# Estimates from a network trained on simulations (not first-principles results)

1. monoclinic Li3TaO4 [P2/c], Vac_O center: ML-r2SCAN with HSE06 band edges (remark: further charges may be stable) transition level above valence band (+1/0) 4.47 eV
2. SrLi2CaGe2O10 [C2/c], interstitial O: ML-DD-RSH-CAM (remark: further charges may be stable) transition level above valence band (+1/0) 2.77 eV
3. Ga4As3P [P-43m], Fe on Ga's site: ML-r2SCAN with HSE06 band edges (remark: further charges may be stable) transition level above valence band (+1/0) 0.01 eV
4. monoclinic KCuHgS2 [P2/c], K_S center: ML-HSE06 (remark: further charges may be stable) transition level above valence band (+1/0) 1.34 eV
5. IrPS [Pbca], P vacancy: ML-r2SCAN with HSE06 band edges (remark: further charges may be stable) transition level above valence band (+1/0) 1.15 eV
6. monoclinic Ga3AsSe3 [Cm], C_As center: ML-r2SCAN+rVV10 with HSE06 band edges (remark: further charges may be stable) transition level above valence band (+1/0) 0.01 eV
7. Cs3GdF6 [I4/m], F vacancy: ML-r2SCAN with HSE06 band edges (remark: further charges may be stable) transition level above valence band (+1/0) 6.24 eV
8. orthorhombic LiCdAsO4 [Cmcm], N_O center: ML-HSE06 (remark: further charges may be stable) transition level above valence band (+1/0) 0.77 eV
9. Cu2TiS3 [P21/m], S vacancy: ML-r2SCAN with HSE06 band edges (remark: further charges may be stable) transition level above valence band (+1/0) 0.58 eV
10. MgBe2AlP3 [P63mc], interstitial P: ML-HSE06 (remark: further charges may be stable) transition level above valence band (+1/0) 0.69 eV
11. triclinic C8H10CuN4O6 [P-1], Cl_O center: ML-HSE06 (remark: further charges may be stable) transition level above valence band (+1/0) 1.84 eV
12. InAs [P63mc], As vacancy: ML-r2SCAN with HSE06 band edges (remark: further charges may be stable) transition level above valence band (+1/0) 0.45 eV